Calculated results with some random noise added

{"compound": "silicon", "system": "Al_Si substitution next to Zn at a Si site", "method": "approximate HSE06", "binding energy of the neutral pair [eV]": 1.11}
{"compound": "crystalline InGaZnO4, with Ga and Zn ordered in rows", "system": "empty In lattice site next to the Mg-on-Zn substitution", "method": "approximate HSE06", "remark": "the host may rearrange around Mg_Zn–v_In(0); Mg_Zn–v_In can rearrange into a lower defect; the host may rearrange around v_In(0)", "binding energy when E_F lies at the valence band's top [eV]": -0.07}